# Surrogate-model predictions for materials that may not exist (not simulated directly)

Al0.0625Ga0.9375As0.6875P0.3125/AlAs0.3125P0.6875 on GaAs(001) / ML-HSE06+SOC (remark: this method failed a lab check) / ΔEv (first layer relative to the second layer): 0.67 eV
GaP₀.₄₃₇₅As₀.₅₆₂₅/In₀.₄₃₇₅Al₀.₃₁₂₅Ga₀.₂₅As, strained to GaAs (001) / ML-HSE06+SOC (remark: this method failed a lab check) / ΔEv (first layer relative to the second layer): -0.11 eV
In₀.₆₂₅Al₀.₁₈₇₅Ga₀.₁₈₇₅As/AlSb₀.₆₂₅As₀.₃₇₅, strained to In₀.₅₆₂₅Al₀.₄₃₇₅As (001) / ML-HSE06+SOC (remark: this method failed a lab check) / ΔEv (first layer relative to the second layer): -0.20 eV
Zn0.4375Cd0.5625Se/Cd0.5625Mg0.4375S0.6875Te0.3125 on InP(001) / ML-HSE06+SOC (remark: this method failed a lab check) / ΔEv (first layer relative to the second layer): -0.19 eV
InSb₀.₁₈₇₅As₀.₈₁₂₅/In₀.₂₅Al₀.₇₅As₀.₆₂₅Sb₀.₃₇₅, strained to GaSb (110) / ML-HSE06+SOC (remark: this method failed a lab check) / ΔEv (first layer relative to the second layer): 0.14 eV
Al₀.₄₃₇₅In₀.₅₆₂₅As/Ga₀.₃₇₅In₀.₆₂₅As, strained to InAs₀.₅₆₂₅P₀.₄₃₇₅ (001) / ML-HSE06+SOC (remark: this method failed a lab check) / ΔEv (first layer relative to the second layer): -0.22 eV
Ga₀.₅In₀.₅P/Al₀.₅₆₂₅Ga₀.₄₃₇₅As₀.₆₈₇₅P₀.₃₁₂₅, strained to Si₀.₂₅Ge₀.₇₅ (001) / ML-HSE06+SOC (remark: this method failed a lab check) / ΔEv (first layer relative to the second layer): -0.03 eV
GaSb₀.₁₂₅As₀.₈₇₅/AlSb, strained to InAs₀.₈₇₅P₀.₁₂₅ (001) / ML-HSE06+SOC (remark: this method failed a lab check) / ΔEv (first layer relative to the second layer): 0.15 eV
In0.125Ga0.875As0.25Sb0.75/AlSb on InP(001) / ML-HSE06+SOC (remark: this method failed a lab check) / ΔEv (first layer relative to the second layer): 0.30 eV
Ga₀.₅In₀.₅P/Si, strained to GaAs (001) / ML-HSE06+SOC (remark: this method failed a lab check) / ΔEv (first layer relative to the second layer): -0.29 eV
Al₀.₂₅In₀.₇₅P/AlP₀.₄₃₇₅As₀.₅₆₂₅, strained to GaAs (001) / ML-HSE06+SOC (remark: this method failed a lab check) / ΔEv (first layer relative to the second layer): 0.18 eV
GaSb₀.₃₁₂₅As₀.₆₈₇₅/Ga₀.₆₂₅Al₀.₃₇₅As, strained to GaAs (001) / ML-HSE06+SOC (remark: this method failed a lab check) / ΔEv (first layer relative to the second layer): 0.70 eV
InAs0.875Sb0.125/AlAs on GaAs(001) / ML-HSE06+SOC (remark: this method failed a lab check) / ΔEv (first layer relative to the second layer): 1.09 eV
InP/AlP₀.₂₅As₀.₇₅, strained to InP (110) / ML-HSE06+SOC (remark: this method failed a lab check) / ΔEv (first layer relative to the second layer): -0.02 eV
AlP₀.₂₅As₀.₇₅/AlP₀.₀₆₂₅As₀.₉₃₇₅, strained to GaAs (001) / ML-HSE06+SOC (remark: this method failed a lab check) / ΔEv (first layer relative to the second layer): -0.06 eV
Al₀.₁₂₅Ga₀.₈₇₅As₀.₈₁₂₅P₀.₁₈₇₅/Al₀.₈₇₅Ga₀.₁₂₅As₀.₁₂₅P₀.₈₇₅, strained to InP (001) / ML-HSE06+SOC (remark: this method failed a lab check) / ΔEv (first layer relative to the second layer): 0.57 eV